# Neural-network predictions for possibly hypothetical materials

As3 La7 S6(21̄1̄1) surface (space group P3̄1m, no. 162) / ML-r²SCAN / surface energy per unit area: 0.6 J/m²